Machine-learning estimates, not calculations

With ML-estimated r2SCAN+rVV10, we obtain for Ca(100) on top of ZrTe(10-10) a work of separation of 1.5 J/m². With ML-estimated r2SCAN+rVV10, we obtain for Cu3NbS4(100) on top of MoO3(100) a work of separation of 0.5 J/m².